{"compound": "Zr₂RhY₂In₆", "space_group": "P4/mmm, tetragonal", "method": "ML-r2SCAN meta-GGA", "plasma energy ħω_p [eV]": 3.78}
{"compound": "Ge₃Sb₈", "space_group": "P1̄, triclinic", "method": "ML-r2SCAN+rVV10", "plasma energy ħω_p [eV]": 3.03}
{"compound": "Ti2Au5As2", "space_group": "P-1", "method": "ML-r2SCAN+rVV10", "plasma energy ħω_p [eV]": 2.46}
{"compound": "Li₃Cu₈", "space_group": "P1̄, triclinic", "method": "ML-r2SCAN meta-GGA", "plasma energy ħω_p [eV]": 6.97}
{"compound": "La₆Pt₂S", "space_group": "P2₁/c, monoclinic", "method": "ML-r2SCAN meta-GGA", "plasma energy ħω_p [eV]": 1.64}
{"compound": "Sc₄AgIn₃", "space_group": "I4/mmm, tetragonal", "method": "ML-r2SCAN meta-GGA", "plasma energy ħω_p [eV]": 2.99}
{"compound": "Ni5Ru", "space_group": "Amm2", "method": "ML-r2SCAN meta-GGA", "plasma energy ħω_p [eV]": 4.35}
{"compound": "HfScB₃", "space_group": "Cmcm, orthorhombic", "method": "ML-r2SCAN meta-GGA", "plasma energy ħω_p [eV]": 4.31}
{"compound": "La₂PtAu₃", "space_group": "Pmm2, orthorhombic", "method": "ML-r2SCAN, from the Fermi surface", "⟨ħω_p⟩ [eV]": 4.32}
{"compound": "La₃Ru₂Ge₇", "space_group": "Cmmm, orthorhombic", "method": "ML-r2SCAN meta-GGA", "plasma energy ħω_p [eV]": 3.34}
{"compound": "Sc₂Ag₂Ga₃Si", "space_group": "Cm, monoclinic", "method": "ML-r2SCAN meta-GGA", "plasma energy ħω_p [eV]": 3.56}
{"compound": "Ga₂Ag", "space_group": "Cmcm, orthorhombic", "method": "ML-r2SCAN meta-GGA", "plasma energy ħω_p [eV]": 7.90}
{"compound": "Pd2Pt3", "space_group": "I4/mmm", "method": "ML-r2SCAN meta-GGA", "plasma energy ħω_p [eV]": 6.96}
{"compound": "Er₂Sn₅Mo₂Ir₅", "space_group": "P4/mmm, tetragonal", "method": "ML-r2SCAN meta-GGA", "plasma energy ħω_p [eV]": 2.72}
{"compound": "Sc₃Zr₂N₅", "space_group": "Immm, orthorhombic", "method": "ML-r2SCAN meta-GGA", "plasma energy ħω_p [eV]": 5.50}
{"compound": "BaAuIn₂Sn", "space_group": "I4mm, tetragonal", "method": "ML-r2SCAN meta-GGA", "plasma energy ħω_p [eV]": 4.36}